ML-HSE06 + SOC predicts that AlAs1−xSbx (x = 0.875)/ZnTe, coherently strained to (001)-oriented ZnTe (remark: this method failed a lab check) has a VBO (first layer relative to the second layer) of 0.33 eV.

ML-DFT (r2SCAN) gives a (001)-oriented surface of orthorhombic HfZr2V3Ni6Sn6 (#24) an E_ads(H) from r2SCAN of -0.86 eV.

ML-PBE0 predicts that cubic ZnSr7Ga4Nb4O24 (#215) (remark: without LO-TO splitting) has a maximum zone-center phonon frequency (no LO-TO splitting) of 857 cm-1.

ML-r2SCAN+rVV10 with HSE06 band edges gives a NiTe2 contact to 1L-HfSe2 (remark: this method failed a lab check) a Schottky barrier Φn of 0.25 eV.